Estimates for ideal, clean interfaces

Compound & Theory & Interfacial work of separation [J/m^2] \\
\hline
film of CdBr$_2$(0001) [P6$_3$mc] on MnPS$_3$(001) [C2/m] & ML-predicted r²SCAN+rVV10 & 0.2 \\
film of Cr(111) [Im$\bar{3}$m] on TaB$_2$(0001) [P6/mmm] & ML-predicted r²SCAN+rVV10 & 4.71 \\
film of Ti$_3$Se$_4$(10$\bar{1}$0) [P6$_3$/m] on La(111) [Fm$\bar{3}$m] & ML-predicted r²SCAN+rVV10 & 1.99 \\
film of AgTcO$_4$(112) [I4$_1$/a] on CdS(11$\bar{2}$0) [P6$_3$mc] & ML-predicted r²SCAN+rVV10 & 0.66 \\